magnesium pyroborate in P-1; ML-r²SCAN; mean electron mass: 0.5 m_e
AmLiFr2Cl6 in Fm-3m; ML-r²SCAN+rVV10; mean electron mass: 9 m_e
Rb5KF6 in C2/m; ML-r²SCAN; mean electron mass: 0.5 m_e
Ca2Ba2Sb2Te in I4/mmm; ML-r²SCAN+rVV10; mean electron mass: 0.3 m_e
Ag2Lu2Ba2SeSO4 in P-1; ML-r²SCAN+rVV10; mean electron mass: 0.4 m_e
Be3KPN4 in P321; ML-r²SCAN+rVV10; mean electron mass: 0.6 m_e
Ni16O15(OH)2 in P-3m1; ML-r²SCAN+U; mean electron mass: 0.7 m_e
GaLi3P2 in Ibam; ML-r²SCAN; mean electron mass: 0.4 m_e